# Learned estimates of DFT results

Task: estimate the ML-HSE06 result for W4MoO12 in P1.
Answer: ε∞ 9.3

Task: estimate the ML-HSE06 result for TlGaCr4Se8 in P1.
Answer: ε∞ 9.4

Task: estimate the ML-r²SCAN result for Ga6Bi2Sb4As2O25 in P2_1.
Answer: r2SCAN electronic dielectric constant 4.46

Q: What does ML-r2SCANh give for NaSrTi3AlO9 in P-1?
A: The ε∞ is 3.39.

Task: estimate the ML-HSE06 result for Ra2PoO4 in I4/mmm.
Answer: ε∞ 5.77

Q: What does ML-HSE06, on the structure from HSEsol give for CaBa3Ti2Pb2O12 in P1?
A: The high-frequency dielectric constant (HSE06) is 5.03.

Task: estimate the ML-r2SCAN+U result for CuAu2O4 in Fddd.
Answer: ε∞ 6.93

Q: What does ML-HSE06 give for silver tetrafluoroaurate (AgAuF4) in I4/mcm?
A: The ε∞ is 3.23.

Task: estimate the ML-HSE06 result for Ga2AlP3 in I-4m2.
Answer: ε∞ 8.3

Task: estimate the ML-r²SCAN result for ScGa3As4 in Cm.
Answer: r2SCAN electronic dielectric constant 10.7

Task: estimate the ML-HSE06 result for CuSiON in Pmc21.
Answer: ε∞ 4.08

Task: estimate the ML-r2SCAN+U and HSE06 result for ScFeRhO4 in P-1.
Answer: ε∞ 5.36